Surrogate-model predictions

We ran ML-r2SCAN on interstitial As in charge state +5 in orthorhombic YF3 and found that its energy barrier for diffusion (excluding formation) is 2.12 eV.
We ran ML-HSE06 on migration of interstitial Hf in BAs [F-43m] (zinc-blende, charge +2) and found that its migration barrier is 2.42 eV.
When vanadium interstitial migration in zinc-blende ZnTe (q=0) is calculated with estimated r2SCAN, the migration barrier is 0.68 eV.
When Br migration by the vacancy mechanism in Al2O3 [R-3c] (corundum, on O's site, paired with a vacancy of O, charge +3) is calculated with ML-predicted r2SCAN, the rate-limiting migration barrier is 2.59 eV.
When interstitial vanadium diffusion in ordered zinc-blende SiGe [F-43m] (q=+2) is calculated with ML-predicted r2SCAN meta-GGA, the migration barrier is 1.5 eV.
We ran estimated r2SCAN on interstitial Ge atoms carrying total charge +4 in zircon, ZrSiO4 and found that its migration barrier is 0.99 eV.
When interstitial Mo diffusion in AlN [P63mc] (wurtzite, charge +1) is calculated with ML-estimated HSE06, the migration energy is 1.92 eV.
When interstitial I diffusion in HfO2 [Pca21] (polar orthorhombic, charge +1) is calculated with ML-r2SCAN, the migration barrier is 1.21 eV.